Machine-learning estimates, not calculations

With estimated HSE06, we obtain for Sb on Zr's site next to Ti on Zr's site in monoclinic ZrO2 (P21/c) (remark: shallow levels aren't counted) a (-1/-2) double acceptor level above the valence band of 3.92 eV.